compound & symmetry & system & functional & result \\
\hline
Cr3 Ni13 & Amm2 & (104)-oriented surface & ML-r2SCAN & r²SCAN ΔE$_{ads}$(S) -2.6 eV \\
Ga1 Mo1 O6 Rh1 & P4$_2$nm & (100)-oriented surface & an ML model of the study of adsorption in HSE06 (starting from r2SCAN's structures) & E$_{ads}$ of CO (HSE06) -1.7 eV \\
In1 Sb2 Te1 & P4/mmm & (111)-oriented surface & ML-BEEF-vdW, on RPBE's structures & ΔE$_{ads}$ of H* (DFT, BEEF-vdW) 0.3 eV \\
N6 Sc1 Zr5 & C2/m & (11$\bar{1}$)-oriented surface & an ML model of the study of adsorption in HSE06 (starting from r2SCAN's structures) & O adsorption energy (HSE06) -1.1 eV \\
Ca1 Cd1 Cu2 Se4 & I$\bar{4}$2m & (001)-oriented surface & an ML model of the study of adsorption in HSE06 (starting from r2SCAN's structures) & H adsorption energy (HSE06) -0.1 eV \\
Ag2 Hg1 Sn1 Te4 & I$\bar{4}$ & (100)-oriented surface & ML-r2SCAN & r²SCAN ΔE$_{ads}$(H) 0.4 eV \\
Al1 O3 Y1 & P2$_1$/m & (100)-oriented surface & an ML model of the study of adsorption in HSE06+D4 (starting from r2SCAN+rVV10's structures) & E$_{ads}$(O) from HSE06+D4 3.1 eV \\
LaHf7N8 & Fm-3m & (100) surface & an ML model of the study of adsorption in HSE06 (starting from r2SCAN's structures) & E$_{ads}$ of CO (HSE06) -1.4 eV \\
Mg5 Ni2 Y4 & P2/m & (101)-oriented surface & ML-RPBE & hydrogen adsorption energy calculated with the RPBE functional -0.7 eV \\
Al3 Ga8 In8 K2 & P31m & (10$\bar{1}$0)-oriented surface & ML-r2SCAN & r²SCAN ΔE$_{ads}$(F) -1.7 eV \\
Al7 Li7 Pt15 Te3 & C2/m & (20$\bar{1}$)-oriented surface & ML-RPBE & *OH adsorption energy ΔE from RPBE -0.4 eV \\
Hf1 Na2 Te3 & C2/c & (101)-oriented surface & an ML model of the study of adsorption in HSE06 (starting from r2SCAN+rVV10's structures) & E$_{ads}$ of CO (HSE06) -0.6 eV \\
AuCa2GaS4 & I-42m & (102) surface & ML-r2SCAN & E$_{ads}$ of OH (r2SCAN) 0.1 eV \\
C2 Ga1 V5 & Immm & (110)-oriented surface & ML-RPBE & hydrogen adsorption energy calculated with the RPBE functional -0.9 eV \\
Ba1 Ga26 O5 Ti10 & I4/mmm & (314)-oriented surface & ML-r2SCAN & r²SCAN ΔE$_{ads}$(H) -0.4 eV \\
C1 Ge1 S4 & I$\bar{4}$ & (110)-oriented surface & an ML model of the study of adsorption in HSE06+D4 (starting from r2SCAN+rVV10's structures) & adsorption energy E$_{ads}$ of CO calculated using HSE06 with the D4 dispersion correction -0.4 eV \\
Ge4 Hf1 Ni6 & P$\bar{6}$m2 & (10$\bar{1}$1)-oriented surface & ML-RPBE & nitrogen adsorption energy calculated with the RPBE functional -0.6 eV \\
Al1 Pt1 Sn1 & F$\bar{4}$3m & (331)-oriented surface & ML-BEEF-vdW, on RPBE's structures & ΔE$_{ads}$ of H* (DFT, BEEF-vdW) -0.2 eV \\
Mg1 Pd1 Sb1 & F$\bar{4}$3m & (111)-oriented surface & ML-RPBE & hydrogen adsorption energy calculated with the RPBE functional -0.1 eV \\
Lu2 Mo3 O12 & Pbcn & (100)-oriented surface & ML-RPBE & hydrogen adsorption energy calculated with the RPBE functional 0.8 eV \\
Ba4 Pt1 Rh3 & Pmm2 & (001)-oriented surface & ML-RPBE & hydrogen adsorption energy calculated with the RPBE functional -0.5 eV \\
AlAsO4 & P-1 & (011) surface & ML-RPBE & *CH$_3$ adsorption energy ΔE from RPBE 1.0 eV \\
Re6 Ti5 W1 & Pmmm & (110)-oriented surface & ML-RPBE & oxygen adsorption energy calculated with the RPBE functional -2.0 eV \\
YCuSb2 & P4/nmm & (102) surface & an ML model of the study of adsorption in HSE06+D4 (starting from r2SCAN's structures) & adsorption energy E$_{ads}$ of CO calculated using HSE06 with the D4 dispersion correction -0.8 eV \\
Y1 Zn11 & I4$_1$/amd & (102)-oriented surface & ML-RPBE & hydrogen adsorption energy calculated with the RPBE functional -0.1 eV \\
Mg2Ni12P7 & P-6 & (11-20) surface & ML-RPBE & hydrogen adsorption energy calculated with the RPBE functional -0.5 eV \\
Ge4 S6 Si1 & Cc & (001)-oriented surface & an ML model of the study of adsorption in HSE06+D4 (starting from r2SCAN's structures) & E$_{ads}$(S) from HSE06+D4 0.5 eV \\
CoPt2In2 & Pmmn & (101) surface & an ML model of the study of adsorption in HSE06+D4 (starting from r2SCAN's structures) & E$_{ads}$(H) from HSE06+D4 -0.6 eV \\
Mg2 N4 W1 Zn1 & I$\bar{4}$2m & (001)-oriented surface & ML-RPBE & oxygen adsorption energy calculated with the RPBE functional 1.0 eV \\
Al1 Fe1 K5 Sn2 U2 & P4/mmm & (110)-oriented surface & ML-RPBE & nitrogen adsorption energy calculated with the RPBE functional -0.8 eV \\
PrNdHf2O4 & R-3m & (01-12) surface & ML-BEEF-vdW, on RPBE's structures & ΔE$_{ads}$ of N* (DFT, BEEF-vdW) -2.0 eV \\
C3 S1 Ti4 & R$\bar{3}$m & (02$\bar{2}$1)-oriented surface & ML-BEEF-vdW, on RPBE's structures & ΔE$_{ads}$ of O* (DFT, BEEF-vdW) -0.8 eV \\